Predictions of a model fitted to DFT for possibly hypothetical materials (not calculations):

We ran an ML model of a dielectric-dependent hybrid + spin-orbit coupling on Ba0.5Ca0.5Hf0.25Sn0.75O3/LaLuO3 grown on KNbO3(001) (remark: this method failed a lab check) and found that its electron barrier from the first layer into the second is 2.6 eV.

When Ni replacing vanadium (Ni_V) in Cu3VS4 (P-43m) is calculated with ML-r2SCAN+rVV10 with HSE06 band edges (remark: further charges may be stable), the transition level above valence band (0/-1) is 1.1 eV.

When Cs4NaIn2AgI8 (C2/c) is calculated with ML-r2SCAN+rVV10, the estimated band gap is 2.5 eV.

When the (10-10) surface of TiB (P63/mmc) is calculated with ML-r2SCAN meta-GGA, the work function is 3.5 eV.

We ran ML-HSE06 hybrid DFT on Hf2BTe (R-3m) and found that its estimated band gap is 0.0 eV.

We ran ML-r2SCAN meta-GGA on BaSrPd2 (Pmc21) and found that its plasma frequency is 1.2 eV.

When I-42m Cu2CdGeSe4(001) on Fd-3m SrAl2O4(100) is calculated with ML-r2SCAN+rVV10 (remark: this method failed a lab check), the work of separation is 0.8 J/m².

We ran ML-HSE06 + spin-orbit coupling on ZnCdSe (Zn content 62.5%)/Zn0.0625Cd0.5625Mg0.375Se grown on Zn0.0625Cd0.5625Mg0.375Se(001) (remark: this method failed a lab check) and found that its electron barrier from the first layer into the second is 0.1 eV.

When a-As37Se52Si11 is calculated with ML-HSE06 hybrid DFT (remark: a learned potential made the glass), the estimated gap without tail states is 2.3 eV.

We ran ML-r2SCAN meta-GGA on a-Si0.51Sr0.37Y0.12O1.57 (remark: a learned potential made the glass) and found that its static dielectric constant is 9.

We ran ML-r2SCAN meta-GGA on Be3Hf/HfO2 (remark: a learned potential made the glass; this method failed a lab check) and found that its effective work function is 3.6 eV.

We ran ML-HSE06 hybrid DFT on Sr2ZrBe6N4O4 (P21) and found that its estimated band gap is 4.0 eV.

We ran ML-HSE06 + spin-orbit coupling on GaN/InAlN (In content 12.5%) grown on In0.125Ga0.875N(10−10) (remark: this method failed a lab check) and found that its electron barrier from the first layer into the second is 0.5 eV.

We ran ML-HSE06 + spin-orbit coupling on InAs/In0.625Al0.1875Ga0.1875As grown on GaAs0.3125Sb0.6875(001) (remark: this method failed a lab check) and found that its hole barrier from the first layer into the second is 0.2 eV.

When VO2Cl (P4/n) is calculated with ML-HSE06 hybrid DFT, the electronic permittivity is 4.2.

We ran ML-r2SCAN+rVV10 on KAcS2 (311) (Fd-3m) and found that its ionization potential is 4.3 eV.

We ran ML-r2SCAN meta-GGA on Fe3Te4 (C2) and found that its plasma frequency is 1.3 eV.

When a cubic BaMoO3 (100)/trigonal SiO2 (01-11) stack is calculated with ML-r2SCAN+rVV10 (remark: this method failed a lab check), the work of separation is 2.0 J/m².

When Al2Te3 (Cc) is calculated with ML-r2SCAN meta-GGA, the mean lattice thermal conductivity with one isotope of each element at 300 K by the Boltzmann equation in r2SCAN is 4 W/(m K).

When the Lu2Hf2O7/4H-SiC heterojunction is calculated with ML-r2SCAN with hybrid band edges (remark: a learned potential made the glass; this method failed a lab check), the electron barrier is 0.5 eV.

When Sr3AsP (P21/c) is calculated with ML-r2SCAN and r2SCAN+rVV10, the static permittivity is 16.

We ran ML-r2SCAN+rVV10 on Pt(111) on Sc-ended ScB2(0001) (aluminium diboride structure) (remark: this method failed a lab check) and found that its work of separation is 5.5 J/m².

We ran ML-TASK on HgGa4Sb4Te (Cm) and found that its estimated band gap is 0.6 eV.

When Hf6Zr5Ru4Pt4Rh3 (P4/mmm) is calculated with ML-r2SCAN meta-GGA, the plasma frequency is 4.4 eV.